Surrogate-model predictions

Q: What does estimated r²SCAN+rVV10 give for the bcc Li(110)/rhombohedral KErTe2(10-14) interface (remark: this method failed a lab check: work of separation)?
A: The work of separation is 0.9 J/m².

Task: estimate the estimated r²SCAN+rVV10 result for the cubic ZrRu(111)/bcc V(110) interface.
Answer: work of separation 4.82 J/m²